Al1 In3 P4 in P-43m, Cr-for-Al substitution (CrAl) by ML-DFT-HSE06 (remark: further charges may be stable) -> E(0/+) - E_VBM 0.25 eV
C24H14O in P21, O vacancy (VO) by ML-r2SCAN with HSE06 band edges (remark: further charges may be stable) -> E(0/+) - E_VBM 0.74 eV
Ge3 N5 Sc1 in Pbca, Zr-for-Sc substitution (ZrSc) by ML-DFT-HSE06 (remark: further charges may be stable) -> E(0/+) - E_VBM 3.33 eV
Ge1 O8 Sn3 in Immm, H interstitial (H(i)) by ML-DD-RSH-CAM (remark: further charges may be stable) -> E(0/+) - E_VBM 4.16 eV
As4 Ga2 Hg1 Si1 in I-42m, Al-for-Hg substitution (AlHg) by ML-r2SCAN with HSE06 band edges (remark: further charges may be stable) -> E(0/+) - E_VBM 1.01 eV
beta-beryllium oxide, Co-for-Be substitution (CoBe) by ML-r2SCAN with HSE06 band edges (remark: further charges may be stable) -> E(0/+) - E_VBM 2.34 eV
P2 Pt1 Si3 in P1, S-for-P substitution (SP) by ML-DD-RSH-CAM (remark: further charges may be stable) -> E(0/+) - E_VBM 0.90 eV
Cs2CdGeO4 in Pca21, La on Cs's site by ML-r2SCAN with HSE06 band edges (remark: further charges may be stable) -> E(0/+) - E_VBM 3.71 eV
Sr(NH2)2 in P21/c, interstitial N by ML-DFT-HSE06 (remark: further charges may be stable) -> E(0/+) - E_VBM 1.58 eV
Cu2 Hg1 S2 Si1 Te2 in C2, Mg-for-Cu substitution (MgCu) by ML-DFT-HSE06 (remark: further charges may be stable) -> E(0/+) - E_VBM 1.05 eV
Ca1 O4 Sr3 in Cmmm, Cl-for-O substitution (ClO) by ML-r2SCAN with HSE06 band edges (remark: further charges may be stable) -> E(0/+) - E_VBM 4.82 eV
Pt1 Sb1 Sc1 in F-43m, S-for-Sb substitution (SSb) by ML-DFT-HSE06 (remark: further charges may be stable) -> E(0/+) - E_VBM 0.69 eV
As2 Fr7 Mg10 P7 in Cm, O-for-P substitution (OP) by ML-r2SCAN with HSE06 band edges (remark: further charges may be stable) -> E(0/+) - E_VBM 1.66 eV
GeO2 in P42/mnm, Al on Ge's site by ML-DD-RSH-CAM (remark: further charges may be stable) -> E(0/+) - E_VBM 0.56 eV
Ca2 Ge1 N4 Si1 in I-4, vanadium-for-Ge substitution by ML-DFT-HSE06 (remark: further charges may be stable) -> E(0/+) - E_VBM 2.52 eV
Ga3As2PS8O4 in P2221, O on Ga's site by ML-DFT-HSE06 (remark: further charges may be stable) -> E(0/+) - E_VBM 0.82 eV